A fitted model's guesses for possibly hypothetical materials:

ML-r²SCAN+rVV10 run on SrCaZn₂Bi₄ intermetallic (space group I4mm), (105) surface finished: work function Φ = 3.80 eV
ML-r²SCAN+rVV10 with HSE06 band edges run on P6/mmm ThNi2(10-10) on P63/mmc SrCuAs(0001) (remark: this method failed a lab check) finished: φBn = 0.82 eV
ML-DD-RSH-CAM run on CaCN2 (space group R-3m), Li on Ca's site (remark: further charges may be stable) finished: acceptor ionization energy (0/1-) = 1.30 eV
ML-r²SCAN+rVV10 run on Hg₂GeO₄ (space group I-4) finished: r2SCAN-BTE orientationally averaged lattice thermal conductivity at 300 K in the isotopically pure limit = 1.78 W/m-K
ML-r²SCAN run on Ti2CSb (space group P63/mmc), (10-13) surface finished: surface energy = 1.35 J m⁻²
ML-r²SCAN+U run on lanthanum magnesium technetium oxide La₂MgTcO₆ (space group P-1) finished: valence-band hole effective mass = 5.1 m0
ML-r²SCAN+rVV10 run on cubic Nb₃Au(110)/cubic CdF₂(111) stack (remark: this method failed a lab check) finished: work of separation = 2.05 J m⁻²
ML-r²SCAN run on Pd₆AgAu₅ intermetallic (space group Cmmm) finished: ωp = 5.60 eV
ML-r²SCAN run on ScB₃O₆ (space group Ibam), neutral vacancy on the oxygen sublattice (V_{O}), O-rich limit finished: E_form = 5.83 eV
ML-HSE06 with spin–orbit coupling run on Al₀.₆₂₅Ga₀.₃₇₅Sb/In₀.₀₆₂₅Al₀.₉₃₇₅Sb interface, strained to InAs (001) (remark: this method failed a lab check) finished: CBO (In₀.₀₆₂₅Al₀.₉₃₇₅Sb − Al₀.₆₂₅Ga₀.₃₇₅Sb) = -0.03 eV
ML-r²SCAN run on Si₁₆BC₁₄N (space group P-42m) finished: estimated Eg = 1.00 eV
ML-r²SCAN run on ScB₂/Si(110), with F segregation finished: specific interface energy γi = -0.11 J m⁻²
ML-r²SCAN+rVV10 run on amorphous In56Ge27Ga17 oxide (remark: a learned potential made the glass) finished: formation energy = -1.81 eV per atom
ML-r²SCAN run on V₃Si/GaN(000-1) finished: specific interface energy γi = 0.95 J m⁻²
ML-r²SCAN run on Ti5GeRh4 (space group P4/mmm) finished: E_f = -0.72 eV per atom
ML-r²SCAN0 run on Ba₇I₂F₁₂ (space group P4₂/n) finished: ε_inf = 2.62
ML-r²SCAN with HSE06's shift run on amorphous Al64N23Si13 oxide (remark: a learned potential made the glass; this method failed a lab check) finished: estimated Tauc optical gap = 4.85 eV
ML-r²SCAN+U and HSE06 run on zirconium molybdenum oxide Zr₇MoO₁₆ (space group P1) finished: ε_inf = 4.86
ML-r²SCAN+rVV10 run on monolayer MoSSe (Se side down) on CoSi2(111) finished: unrelaxed W_sep = 0.39 J m⁻²
ML-r²SCAN run on AgPd₂Sn₂ intermetallic (space group Pmmn), (010) surface finished: work function Φ = 4.48 eV
ML-r²SCAN+rVV10 run on Cu(001) on SrO(001) (rock salt structure) (remark: this method failed a lab check) finished: work of separation = 0.91 J m⁻²
ML-r²SCAN run on MgCd2ZnS4 (space group I-42m) finished: electron effective mass m* = 0.213 m0
ML-r²SCAN run on Sc3In8CoAu2 (space group Pmmm) finished: E_f = -0.38 eV per atom
ML-HSE06+D3 run on IrBr₆I₃ (space group R-3c) finished: estimated Eg = 1.95 eV